Estimated by a model fitted to DFT

## hexagonal ZnS(0001)A grown on orthorhombic Y3TaO7(110)
ML-predicted r2SCAN+rVV10 results
work of separation per unit area: 1.1 J m⁻²

## P-3m1 HfSe2(0001) on F-43m GaN(100)
ML-predicted r2SCAN+rVV10 results
work of separation per unit area: 0.6 J m⁻²

## delafossite PtCoO2(01-12) grown on cubic CaTe(100)
ML-predicted r2SCAN+rVV10 results
remark: this method failed a lab check: work of separation
work of separation per unit area: 1.1 J m⁻²

## orthorhombic MgTi2O5(001) grown on orthorhombic Si2N2O(100)
ML-predicted r2SCAN+rVV10 results
work of separation per unit area: 2.8 J m⁻²

## hexagonal Tc(10-10) grown on hexagonal ZnO(11-20)
ML-predicted r2SCAN+rVV10 results
remark: this method failed a lab check: work of separation
work of separation per unit area: 2.1 J m⁻²

## I4/mmm Sr4P2O(001) on P42/mcm AgTaF6(110)
ML-predicted r2SCAN+rVV10 results
work of separation per unit area: 0.6 J m⁻²

## hexagonal YB2(10-11) grown on tetragonal Ti5Si4(101)
ML-predicted r2SCAN+rVV10 results
work of separation per unit area: 2.8 J m⁻²

## Co(0001) on NbC(110)
ML-predicted r2SCAN+rVV10 results
remark: this method has passed no lab check, and failed one on pairs that react
interface separation energy: 4.3 J m⁻²

## tetragonal LaCuOS(101) grown on orthorhombic PbCl2(101)
ML-predicted r2SCAN+rVV10 results
work of separation per unit area: 0.8 J m⁻²

## Td-WTe2(001) grown on hexagonal Be(10-11)
ML-predicted r2SCAN+rVV10 results
work of separation per unit area: 0.3 J m⁻²

## tetragonal BiOCl(001) grown on zinc-blende BeTe(100)
ML-predicted r2SCAN+rVV10 results
work of separation per unit area: 0.7 J m⁻²

## body-centered tetragonal In(101) grown on tetragonal Mo5Ge3(110)
ML-predicted r2SCAN+rVV10 results
work of separation per unit area: 2.2 J m⁻²

## cubic ZnSe2(110) grown on hexagonal LiO(10-12)
ML-predicted r2SCAN+rVV10 results
work of separation per unit area: 0.5 J m⁻²

## tetragonal Zr9S2(001) grown on spinel ZnAl2S4(100)
ML-predicted r2SCAN+rVV10 results
remark: this method failed a lab check: work of separation
work of separation per unit area: 3 J m⁻²

## tetragonal NbAs(001) grown on hexagonal SrAg5(0001)
ML-predicted r2SCAN+rVV10 results
work of separation per unit area: 2.7 J m⁻²

## MoSi2-type TaNi2(001) grown on cubic TbNiSb(110)
ML-predicted r2SCAN+rVV10 results
remark: this method failed a lab check: work of separation
work of separation per unit area: 2.9 J m⁻²

## ZrSi2-type HfGe2(001) grown on cubic YH2(110)
ML-predicted r2SCAN+rVV10 results
work of separation per unit area: 1.8 J m⁻²

## orthorhombic SrZrO3(101) grown on orthorhombic PtGeSe(010)
ML-predicted r2SCAN+rVV10 results
work of separation per unit area: 0.7 J m⁻²

## Pm-3m SmRh(110) on P63/mmc MnBi(10-10)
ML-predicted r2SCAN+rVV10 results
work of separation per unit area: 1.9 J m⁻²

## orthorhombic CuTe(001) grown on tetragonal PbClF(001)
ML-predicted r2SCAN+rVV10 results
remark: this method failed a lab check: work of separation
work of separation per unit area: 0.3 J m⁻²

## I4/mcm CoSn2(100) on Pm-3n Nb3Sn(111)
ML-predicted r2SCAN+rVV10 results
work of separation per unit area: 2.9 J m⁻²

## hexagonal Pd2Ge(10-10) grown on orthorhombic Ni3B(001)
ML-predicted r2SCAN+rVV10 results
work of separation per unit area: 3.7 J m⁻²

## Fd-3m SrPd2(100) on Pm-3m BaNbO3(100)
ML-predicted r2SCAN+rVV10 results
work of separation per unit area: 1.8 J m⁻²

## tetragonal CaMoO4(101) grown on tetragonal RbAlF4(100)
ML-predicted r2SCAN+rVV10 results
work of separation per unit area: 0.8 J m⁻²

## hexagonal VP(10-10) grown on cubic ZrO2(111)
ML-predicted r2SCAN+rVV10 results
remark: this method failed a lab check: work of separation
work of separation per unit area: 0.8 J m⁻²

## A15 Nb3Te(100) grown on cubic InP(100)
ML-predicted r2SCAN+rVV10 results
remark: this method failed a lab check: work of separation
work of separation per unit area: 3 J m⁻²

## Pd(001) on MoO3(100) (molybdite structure)
ML-predicted r2SCAN+rVV10 results
remark: this method failed a lab check: a work of adhesion's change between two substrates
interface separation energy: 1 J m⁻²

## cubic SrO(100) grown on orthorhombic FeSe2(101)
ML-predicted r2SCAN+rVV10 results
work of separation per unit area: 0.5 J m⁻²

## B2 TiTc(111) grown on cubic GaP(110)
ML-predicted r2SCAN+rVV10 results
remark: this method failed a lab check: work of separation
work of separation per unit area: 3.4 J m⁻²

## Fm-3m VH2(111) on Cmcm Zr3AlN(001)
ML-predicted r2SCAN+rVV10 results
work of separation per unit area: 2.4 J m⁻²

## Pm-3m LaZn(110) on P21/m HfS3(001)
ML-predicted r2SCAN+rVV10 results
remark: this method failed a lab check: work of separation
work of separation per unit area: 2 J m⁻²

## hexagonal GaN(10-10) grown on orthorhombic Rh2O3(100)
ML-predicted r2SCAN+rVV10 results
work of separation per unit area: 2.2 J m⁻²